amorphous Si30Ta30Mo26W14 oxynitride with 25% N by ML-r2SCAN+rVV10 (remark: a learned potential made the glass) => E 92 GPa
amorphous Ta<sub>0.96</sub>Si<sub>0.04</sub>O<sub>2.48</sub> by ML-r2SCAN+rVV10 (remark: a learned potential made the glass) => E 91 GPa
amorphous Ge<sub>0.09</sub>Si<sub>0.26</sub>S<sub>0.65</sub> by ML-r2SCAN+rVV10 (remark: a learned potential made the glass) => E 13.2 GPa
amorphous SiBO<sub>x</sub>N<sub>y</sub> (Si:B = 83:17, O:N = 72:28) by ML-r2SCAN+rVV10 (remark: a learned potential made the glass) => E 97 GPa
amorphous Zr46Hf21Ti17Lu16 oxide by ML-r2SCAN+rVV10 (remark: a learned potential made the glass) => E 134 GPa
amorphous Zn<sub>0.5</sub>Ge<sub>0.22</sub>Hf<sub>0.18</sub>Lu<sub>0.1</sub>O<sub>1.45</sub> by ML-r2SCAN+rVV10 (remark: a learned potential made the glass) => E 99 GPa
amorphous Ni57Co12B26Ta5 by ML-r2SCAN (remark: a learned potential made the glass; the modulus is about 15% above a fully relaxed glass's) => E 159 GPa
amorphous Zn49Sn35Ga11Se5 oxide by ML-r2SCAN+rVV10 (remark: a learned potential made the glass) => E 110 GPa
amorphous Sb<sub>0.12</sub>B<sub>0.31</sub>Te<sub>0.11</sub>S<sub>0.46</sub> by ML-r2SCAN+rVV10 (remark: a learned potential made the glass) => E 24.2 GPa
amorphous La<sub>0.7</sub>Ba<sub>0.17</sub>Al<sub>0.13</sub>O<sub>1.415</sub> by ML-r2SCAN+rVV10 (remark: a learned potential made the glass) => E 69 GPa
amorphous Co51Te49 oxide by ML-r2SCAN+rVV10 (remark: a learned potential made the glass) => E 56 GPa
amorphous Si80Ge13Mg7 oxide by ML-r2SCAN+rVV10 (remark: a learned potential made the glass) => E 65 GPa